Surrogate-model predictions

Within estimated HSE06, a Te atom occupying a C site beside Al substituting for Si in 4H-SiC [P63mc] is found to have a binding energy (positive if they attract) (Al_Si(-1) + Te_C(+2) → Al_Si–Te_C(+1)) of 1.36 eV.